Estimates, from a fitted model

Co1 Y1's ML-estimated Young modulus is 87 GPa.
The ML-estimated Young's modulus of C3 Co1 Nb1 Zr1 takes the value 409 GPa.